Estimated by a model fitted to DFT

Crystal, Functional, Remark, Work of separation [J/m²]
α-Ga(111)/fcc Al(111) stack, ML-predicted r²SCAN+rVV10, -, 1.59
tetragonal CuMnAs(100)/hexagonal CdS(11-20) stack, ML-predicted r²SCAN+rVV10, this method failed a lab check: work of separation, 0.96
Pm-3m RuAl(100) on P-4m2 InGaAs2(001) [zincblende (100)], ML-predicted r²SCAN+rVV10, this method failed a lab check: work of separation, 3.97
tetragonal Nb5Ge3(101)/hexagonal ZnO(11-20) stack, ML-predicted r²SCAN+rVV10, this method failed a lab check: work of separation, 2.37
P42/mnm TiO2(100) on P-3m1 SrMg2Bi2(10-11), ML-predicted r²SCAN+rVV10, -, 0.71
cubic CoAl(111)/tetragonal Nb5Se4(110) stack, ML-predicted r²SCAN+rVV10, -, 2.41
Pm-3n Cr3Si(111) on P63/mmc Ti2AlN(0001), ML-predicted r²SCAN+rVV10, -, 4.86
1T'-MoTe2(001)/cubic CdTe(110) stack, ML-predicted r²SCAN+rVV10, this method failed a lab check: work of separation, 0.24